Surrogate-model predictions (not calculations)

At the ML-r2SCAN level, RuOsSc2(331) (Fm-3m) shows a workfunction of 3.89 eV.
At the ML-r2SCAN level, the (01-11) surface of GaCo2AsN2 (P-3m1) shows a workfunction of 4.75 eV.
According to ML-r2SCAN, the (0001) surface of La2Hf17 (R-3m) has a workfunction of 3.01 eV.
According to ML-PBEsol, GaCrFe2(110) (Fm-3m) has a workfunction of 4.87 eV.
At the ML-r2SCAN level, Hf5Si3V(11-22) (P63/mcm) shows a workfunction of 3.89 eV.
At the ML-r2SCAN level, the (01-11) surface of NaHf6N7 (P-3m1) shows a workfunction of 2.40 eV.
According to ML-r2SCAN, Ag3Mo(112) (Immm) has a workfunction of 4.48 eV.
According to ML-r2SCAN, IrNi4(105) (I4/mmm) has a workfunction of 4.98 eV.